These calculated values have been blurred a little, so none is exact.

Note on Sn migration by the vacancy mechanism in Pt (Fm-3m, fcc, on Pt's site, paired with a vacancy of Pt): activation energy of diffusion with approximate r2SCAN meta-GGA is 2.05 eV.
In this work, the electron barrier from the first layer into the second for the CdTe0.3125S0.6875–CdS0.1875Se0.5Te0.3125 heterointerface, (001) orientation, at the in-plane lattice constant of CdS0.625Te0.375 at the approximate HSE06 + spin-orbit coupling level is about -0.24 eV.
Approximate HSE06 hybrid DFT | the Y–vacancy complex (Y_Zr–Vac_O) in baddeleyite (ZrO2) | binding energy (positive if they attract) (between neutral defects) | 4.22 eV
The hole barrier from the first layer into the second for the Al0.5In0.5As–GaSb0.5As0.5 heterointerface, (001) orientation, at the in-plane lattice constant of InP, according to approximate HSE06 + spin-orbit coupling, is -0.88 eV.
The approximate r2SCAN+rVV10 with HSE06 band edges result for the conduction offset (film less substrate) of P-4m2 AlGaAs2(112) [zincblende (110)] on Fd-3m MgAl2O4(110) is about -2.31 eV.
